However they are worded, all statements below give machine-learned estimates of the named method's results, not calculations or measurements. Some random noise has been added.

The surrogate HSE06 number for the stepwise interstitial binding energy of the Co interstitial added to a dopant-vacancy complex of composition Be3V in diamond-cubic Ge (remark: all defects neutral) is 1.7 eV.
If surrogate HSE06 is used for a Pd interstitial paired with a Ni interstitial (Pd_i–Ni_i) in diamond-cubic Ge, the resulting binding energy Eb (energy released on pairing) for neutral pair from neutral constituents is 0.9 eV.
For the Ni_Si–Ru_i complex in zinc-blende GeSi (F-43m, atomically ordered alloy), surrogate HSE06 gives the binding energy (neutral pair from neutral constituents, isolated defects minus complex) as 1.8 eV.
Next is a complex of a C-on-Ge substitution and the O interstitial (C_Ge–O_i) in zinc blende SiGe (an ordered alloy), where surrogate HSE06 puts the complex binding energy for neutral pair from neutral constituents (energy cost of separating the pair) at about 0.59 eV.
The surrogate HSE06 complex binding energy (neutral defects, > 0 is attractive) for hydrogen incorporated on the silicon sublattice next to chromium at an interstitial site in zinc-blende Si0.5Ge0.5 (an ordered alloy) is about 2.18 eV.
This section concerns an extra N atom between lattice sites added to a single N4V defect in diamond cubic silicon (Fd$\bar{3}$m), whose neutral-interstitial binding energy in surrogate HSE06 is 1.27 eV.
